According to ML-DFT (r2SCAN), AsCeKO5 in Fmm2, no. 42 has a ΔE to next CB of 0.01 eV.
According to ML-r²SCAN+rVV10, Ba3In2C in Pbam has a vibrational free energy at 100 K of 14.3 meV/atom.
At the ML-r²SCAN+rVV10 level, a film of TiIr3(100) on triclinic HfZrO4(001) [baddeleyite (001)] shows a shortest nearest-neighbour distance across the interface of 1.94 Å.
At the ML-DFT (r2SCAN) level, InO4RbSi in P31c, no. 159 shows a highest LO phonon frequency at Γ of 1061 1/cm.
According to ML-HSE06+D3, CuGaGe2P4 in I-42m has a predicted band gap including spin-orbit coupling of 0.76 eV.
At the ML-DFT (r2SCAN) level, BeMgS2 in I-42d, no. 122 shows a centroid of the phonon DOS of 316 1/cm.
According to ML-DFT (r2SCAN), AuCa2Ni3Si4 in P-4m2, no. 115 has a width of the hyperbolic frequency range of 0.000 eV.
At the ML-DFT (r2SCAN) level, AlGeTa in P42/mmc, no. 131 shows a longitudinal elastic wave velocity (vl) of 5.24 km/s.